| Crystal | Space group | Case | Functional | Remark | Result |
|---|---|---|---|---|---|
| Ti<sub>2</sub>Sb<sub>2</sub>S<sub>7</sub> | Imm2, #44 | titanium vacancy, defect formation energy minimized over growth conditions | ML-r2SCAN+rVV10 with HSE06 band edges | further charges may be stable | formation energy for E<sub>F</sub> in the middle of the band gap 1.2 eV |
| Zn2V2O7 | C2/c | interstitial H, in the growth that favours it most | ML-r2SCAN with HSE06 band edges | further charges may be stable | formation energy for E<sub>F</sub> in the middle of the band gap -0.1 eV |
| BaGe<sub>2</sub>O<sub>5</sub> | Pnma, #62 | germanium self-interstitial, defect formation energy minimized over growth conditions | ML-r2SCAN with HSE06 band edges | further charges may be stable | formation energy for E<sub>F</sub> in the middle of the band gap 1.6 eV |
| Gd<sub>2</sub>NCl<sub>3</sub> | P-1, #2 | oxygen at an interstitial site | an ML model of the study of a defect (r2SCAN+rVV10, against HSE06's band edges) | further charges may be stable | ΔE<sub>f</sub> of the defect at midgap under optimal growth conditions for its formation 2.3 eV |
| Hf<sub>7</sub>ZrO<sub>16</sub> | P-1, #2 | fluorine atom occupying an oxygen lattice site | an ML model of the study of a defect (r2SCAN, against HSE06's band edges, with one trapped carrier's self-interaction removed) | further charges may be stable | ΔE<sub>f</sub> of the defect at midgap under optimal growth conditions for its formation -1.4 eV |
| ZnSiN2 | Pna21 | Zn on Si's site, in the growth that favours it most | ML-r2SCAN with HSE06 band edges | further charges may be stable | formation energy for E<sub>F</sub> in the middle of the band gap 3.5 eV |
| Cu<sub>2</sub>ZnSiSe<sub>2</sub>S<sub>2</sub> | C2, #5 | tin atom occupying a copper lattice site | an ML model of the study of a defect (r2SCAN, against HSE06's band edges) | further charges may be stable | ΔE<sub>f</sub> of the defect at midgap under optimal growth conditions for its formation 2.6 eV |
| Ge<sub>2</sub>Pb<sub>3</sub>O<sub>8</sub> | C2/m, #12 | aluminum atom occupying a germanium lattice site, defect formation energy minimized over growth conditions | ML-r2SCAN with HSE06 band edges | further charges may be stable | formation energy for E<sub>F</sub> in the middle of the band gap 0.3 eV |